{"formula": "Al4 Fe1 Pt1 Y2", "sg": "Amm2, no. 38", "xc": "ML-r2SCAN", "resistivity times mean free path along worst axis [×10⁻¹⁶ Ω m²]": 30.1}
{"formula": "W(110) on TiO2-ended SrTiO3(001) (cubic perovskite structure)", "xc": "ML-r2SCAN+rVV10", "remark": "this method failed a lab check", "contact angle [degrees]": 114}
{"formula": "hexagonal AlN(11-20) covered by face-centered cubic Au(100), lattice match 2", "xc": "ML-r2SCAN+rVV10", "shortest distance across [Å]": 2.25}
{"formula": "Nb3 Ta3 Ti1", "sg": "P2_1/m, no. 11", "xc": "ML-r2SCAN", "magnetic moment [μB per atom]": 0.001}